A fitted model's guesses for possibly hypothetical materials

A neutral scandium vacancy (V_Sc) in Sc24In5Si14Au7 (P4/mmm) (Sc-rich regime) was studied in ML-r²SCAN, where its formation energy equals 1.6 eV.